Surrogate-model predictions

1. Ir(111) on rock salt-structured ZrN(001): ML-r²SCAN+rVV10 (remark: this method has passed no lab check, and failed one on pairs that react) work of separation 3.8 J/m²
2. orthorhombic YAlO3(110) with a cubic TiRu(100) overlayer: ML-r²SCAN+rVV10 (remark: this method failed a lab check: work of separation) work of separation 2.1 J/m²
3. Pt(111) on Ta-ended TaN(10−12) (tungsten carbide type): ML-r²SCAN+rVV10 (remark: this method has passed no lab check, and failed one on pairs that react) work of separation 5.6 J/m²
4. CuPd(110) on Si-ended W5Si3(110) (W5Si3 structure): ML-r²SCAN+rVV10 (remark: this method has passed no lab check, and failed one on pairs that react) work of separation 3.6 J/m²
5. rhombohedral Sb2Te2Se(0001) with a SiO2(110) [I-42d] overlayer: ML-r²SCAN+rVV10 work of separation 0.5 J/m²
6. chalcopyrite MgGeP2(100) with a trigonal Sc2C(0001) overlayer: ML-r²SCAN+rVV10 (remark: this method failed a lab check: work of separation) work of separation 2.6 J/m²
7. antiperovskite Ti3AlC(110) with an orthorhombic Nb2C(011) overlayer: ML-r²SCAN+rVV10 work of separation 3.7 J/m²
8. P-62m TaN(10-10) on Fm-3m K2S(111): ML-r²SCAN+rVV10 (remark: this method failed a lab check: work of separation) work of separation 1 J/m²